Surrogate-model predictions (not simulated directly)

MgY/AlGaSb2(110) Schottky contact
functional: ML-r²SCAN with HSE06 band edges
remark: this method failed a lab check
electron injection barrier: 0.29 eV

InP (indium phosphide) [F-43m, No. 216], arsenic-for-indium substitution (As(In))
functional: ML-DFT-HSE06
remark: further charges may be stable
(1+/0) thermodynamic transition level above the valence band edge: 0.99 eV

CsLiMg2O3 [P4_2/mnm, No. 136]
functional: ML-DFT-r2SCAN
effective mass of electrons: 0.43 m_0

Sr2MgAu [Amm2]
functional: ML-DFT-r2SCAN
unscreened plasma frequency: 3.85 eV

amorphous Sn64Zr31Zn5 oxide
functional: ML-r²SCAN with HSE06's shift
remark: a learned potential made the glass; this method failed a lab check
predicted Tauc gap: 3.25 eV

Sr3Al2Ge3O12 [Ia-3d, No. 230]
functional: ML-DFT-HSE06
predicted band gap E_g: 5.26 eV

a-As43Te57
functional: an ML model of a learned potential
ρ_mass: 5.42 g/cc

Cu(001)/Ta2C(01−11) (anti-CdI2 type) interface
functional: ML-r²SCAN+rVV10
remark: this method failed a lab check
work of separation W_sep: 3.48 J/m2

Co2ZnGeSe3S [Cm, No. 8]
functional: ML-DFT-HSE06
electronic contribution to the dielectric constant: 8.7

a-Si0.76B0.15Ba0.09O1.523N0.208
functional: ML-r²SCAN with HSE06's shift
remark: a learned potential made the glass; this method failed a lab check
predicted Tauc gap: 5.98 eV

TiGe2O6 [C2/c, No. 15]
functional: ML-DFT-r2SCAN
ε_s: 12.3

MoPt2Ag [P4/mmm]
functional: ML-DFT-r2SCAN
elastic shear modulus: 86 GPa

CsBF4 (cesium tetrafluoroborate) [Imm2, No. 44], neutral boron vacancy (V(B)), B-rich
functional: ML-DFT-r2SCAN
E_form: 12.39 eV

RhTa3Zr2 [Fmm2]
functional: ML-DFT-r2SCAN
formation energy from the elements: -0.25 eV/atom

tetragonal BaTiO3(100) on top of TiOS(100) (P2_13), fit 3
functional: ML-r²SCAN+rVV10
remark: this method failed a lab check
work of separation W_sep: 1.90 J/m2

Zn(0001) on Ga2O3(0001) (corundum structure)
functional: ML-r²SCAN+rVV10
remark: this method failed a lab check
work of separation W_sep: 0.90 J/m2

Ni(111)/ZrSi(111) (FeB type) interface
functional: ML-r²SCAN+rVV10
remark: this method failed a lab check
work of separation W_sep: 3.93 J/m2

C7H14O2Cl2 [P1, No. 1]
functional: ML-r²SCAN+rVV10
formation energy from the elements: -0.34 eV/atom

HfSiO4–TiSi interface
functional: ML-DFT-r2SCAN
remark: a learned potential made the glass; this method failed a lab check
effective workfunction Φ_eff: 4.05 eV

ZnGaAlTe2Se2 [P1]
functional: ML-r²SCAN+rVV10
remark: without LO-TO splitting
highest optical phonon frequency at Γ: 341 1/cm

TlAg47S24 [Pm, No. 6]
functional: ML-DFT-r2SCAN
r2SCAN-calculated ε_inf: 8.5

Mo6Ga31(10-2) surface [P-1, No. 2]
functional: ML-DFT-r2SCAN
work function Φ: 4.30 eV

SrAl3Ge2(0001) surface [P-3m1, No. 164]
functional: ML-DFT-PBEsol
surface energy per unit area: 0.69 J/m2

K2Na3LiSc2As4 [C2/m, No. 12]
functional: ML-r²SCAN+rVV10
effective mass of electrons: 1.77 m_0